# Estimates from a network trained on simulations (not calculations)

Cu4Pd4Ba3 in I-43m / ML-r2SCAN / modulus of rigidity 26.1 GPa
MgSb2O4 in P42/mbc, Li on Mg's site / ML-r²SCAN with HSE06 band edges (remark: further charges may be stable) / (0/-) CTL above the VBM 0.76 eV
O dissolved in Pt at 750 K / ML-r2SCAN / free energy of grain boundary segregation -0.48 eV
stack with a mixed oxide of dysprosium (50%) and terbium (50%) between amorphous SiO2 and amorphous HfO2 / ML-r2SCAN (remark: a learned potential made the glass; this method failed a lab check; the HfO2 is largely crystalline) / gate threshold voltage shift -0.401 V
amorphous As oxynitride with 20% N / ML-HSE06 (remark: a learned potential made the glass) / predicted band gap including tail states 3.38 eV
YScO3/PbHfO3 on BaSn0.5Ti0.5O3(001) / an ML model of a dielectric-dependent hybrid + spin-orbit coupling (remark: this method failed a lab check) / Ev(first layer) - Ev(second layer) -0.68 eV
largely disordered Ba3Al on amorphous Al2O3 with 2 O/nm² between them / ML-r2SCAN (remark: a learned potential made the glass) / work of separation W_sep without relaxation 2.66 J/m2
(113)-oriented AlMgBa2 surface in Cmcm / ML-r2SCAN / O adsorption energy (r2SCAN) -2.71 eV
trigonal tellurium (10-10)/half-Heusler HoNiSb (100) stack / ML-r²SCAN+rVV10 (remark: this method failed a lab check) / ideal work of separation (W_sep) 1.54 J/m2
TaRhGa in P-62m, (20-21) surface / ML-r²SCAN+rVV10 / surface formation energy 2.38 J/m2
(31-1)-oriented TaLaMg2O6 surface in C2/m / ML-r2SCAN / surface formation energy 1.04 J/m2
Ti4B3Zn2 in C2/m / ML-r2SCAN / heat of formation -0.62 eV per atom
Fm-3m RbF(100) on Fm-3m PbS(100) / ML-r²SCAN+rVV10 with HSE06 band edges / Ev(film) - Ev(substrate) -4.34 eV
ordered AlSb0.75P0.25 in P-43m, v_Al migration, ion charge: 3, path: the easiest / ML-HSE06 on a learned potential's paths / Em 1.57 eV
LuNiO2 in P21 / ML-r²SCAN+U / ε(0) 16.8
I4/mmm In(001) on Fm-3m RbH(100) / ML-r²SCAN+rVV10 with HSE06 band edges (remark: this method failed a lab check) / electron Schottky barrier 1.33 eV
KC3O4N3 in C2/m / ML-r2SCAN / mh 1.44 m0
(11-22)-oriented La9P2Rh6Au surface in P-31m / ML-r2SCAN / surface formation energy 0.91 J/m2
Al8Zn2Fe in Immm / ML-r2SCAN / heat of formation 0.00 eV per atom
V6MoRh5 in P2/m, V and Rh on each other's sites, charge: 0 / ML-r2SCAN / ΔE for site exchange of a nearby atom pair 0.35 eV
bilayer TlF(H2Se)2 / ML-r²SCAN+rVV10 (remark: this method failed a lab check) / work of adhesion (Wad) 0.356 J/m2
orthorhombic dinickel silicide (101)/λ-NdBO3 (011) stack / ML-r²SCAN+rVV10 (remark: this method failed a lab check) / ideal work of separation (W_sep) 1.05 J/m2
AlGaHgS4 in I-4, sulfur antisite on the aluminum site / ML-r²SCAN with HSE06 band edges (remark: further charges may be stable) / (0/-) CTL above the VBM 1.60 eV
(110)-oriented Os6Mo2Sn3Sc7Mg6 surface in P4/mmm / ML-r2SCAN / surface formation energy 1.46 J/m2
amorphous Er0.7Ta0.3O1.54N0.17 deposited on gallium nitride / ML-r²SCAN with hybrid band edges (remark: a learned potential made the glass; this method failed a lab check; 4f levels left out) / conduction band offset (CBO, the insulator relative to the semiconductor) 1.46 eV
ordered Mg0.25Zn0.75O in Cm, titanium atom occupying a zinc lattice site / ML-r²SCAN with HSE06 band edges (remark: further charges may be stable) / (+/0) CTL above the VBM 3.09 eV
SnSbSeSCl in C2/m / ML-HSE06+D3 / electronic part of the relative permittivity (εel) 9.8
Mg6Zr13Mo4C9 in Amm2, (100) surface / ML-r2SCAN / surface formation energy 0.99 J/m2
(131)-oriented AuPd4Ni surface in Cmmm / ML-r2SCAN / work function 4.99 eV
(001)-oriented WLa2C2 surface in P42/mnm / ML-r2SCAN / work function 2.59 eV
interface of KxAg1−xNbO3 (x = 0.5) with strontium stannate grown on YScO3(001) / an ML model of a dielectric-dependent hybrid + spin-orbit coupling (remark: this method failed a lab check) / Ec(second layer) - Ec(first layer) 0.88 eV
monolayer WSSe (Se side down) on Rh(111) / ML-r²SCAN+rVV10 with HSE06 band edges (remark: this method failed a lab check) / electron Schottky barrier 1.14 eV